Estimated by a model fitted to DFT

ML-predicted HSE06 predicts that Se hopping between interstitial positions in HfO₂ (hafnia) [Pca2₁] (polar orthorhombic, neutral) has a migration barrier of 1.11 eV.